Predictions of a model fitted to DFT for materials that may not exist (not first-principles results):

Task: estimate the ML-DD-RSH-CAM result for In on the Cd site in cadmium zinc telluride Cd7ZnTe8 [F-43m, cubic] (remark: further charges may be stable).
Answer: (+1/0) defect level above the top of the valence band 1.96 eV

Task: estimate the ML-HSE06 result for Ge2Se6Sn [C2/c, monoclinic].
Answer: predicted band gap 1.75 eV

Q: What does ML-r2SCAN give for a dilute Ge solute in silicon [I41/amd, tetragonal]?
A: The ΔH_sol (elemental solute reference) is 0.25 eV.

Q: What does ML-HSE06 give for the (010) surface of FeCoAsPO8 [Cmcm] (from the bulk band edges)?
A: The IP is 9.37 eV.

Q: What does ML-r2SCAN+rVV10 give for amorphous Te47Ni32Zr21 oxide (remark: a learned potential made the glass)?
A: The Young's modulus of elasticity is 63 GPa.

Task: estimate the ML-r2SCAN result for the (101) facet of Mn-Au compound MnAu2 [Cmcm, orthorhombic].
Answer: NH3 adsorption energy using the regularized-restored SCAN (r²SCAN) functional -0.87 eV

Q: What does ML-r2SCAN give for the (110) surface of PdIn [P4/mmm]?
A: The γ_surf is 0.90 J/m².

Task: estimate the ML-r2SCAN result for the neptunium palladium silicide NpPd2Si2 [I4/mmm, tetragonal].
Answer: ω_p 3.73 eV